Estimated by a model fitted to DFT

According to ML-estimated HSE06, the Nb_Ga substitutional defect directly beside substitutional B on the Ga site in α-GaN has a neutral-state association energy of 0.3 eV.
According to surrogate HSE06, Sb on C's site next to interstitial O in 4H-SiC has a reaction energy gain for Sb_C(+1) + O_i(0) → Sb_C–O_i(+1) of 0.12 eV.
At the estimated HSE06 level, the first-neighbour pair formed by the F interstitial and the N-on-F substitution in fluorite CaF2 shows a binding energy of the pair in charge state 0 of 2 eV.
According to ML-predicted HSE06, a nearest-neighbor pair of a H_i interstitial and In replacing an Al atom in theta-Al2O3 (C2/m) has a neutral complex dissociation energy of 0.15 eV.
According to estimated HSE06, the nearest-neighbour configuration of C at an interstitial site and the N_i defect in alpha-quartz SiO2 (P3221) has a binding energy (positive if they attract) (C_i(+1) + N_i(+1) → C_i–N_i(+2)) of 1.63 eV.
At the ML-estimated HSE06 level, substitutional Cu on the Hf sublattice paired with Zr replacing a Hf atom in polar orthorhombic HfO2 shows a binding energy (positive if they attract) (Cu_Hf(-2) + Zr_Hf(0) → Cu_Hf–Zr_Hf(-2)) of 0.12 eV.
According to ML-HSE06, Mo on Ga's site next to interstitial Cu in β-Ga2O3 (C2/m) has a pair binding energy for a Fermi level at the host's own trapped hole's level of -2.28 eV.
At the ML-predicted HSE06 level, the C_Ge-C_O complex in rutile GeO2 (P42/mnm) shows a charge-neutral pair binding energy of 1.72 eV.
At the ML-HSE06 level, Cd substituting for Sr next to P at a Sr site in tetragonal SrTiO3 shows a fixed-charge binding energy (q = +3) of 0.26 eV.